Estimated by a model fitted to DFT

Q: What does ML-predicted hybrid DFT (HSE06) give for an aluminum–rhenium defect pair (Al_Hf–Re_Hf) in ferroelectric orthorhombic HfO2?
A: The binding energy (positive if they attract) (between neutral defects) is 3.19 eV.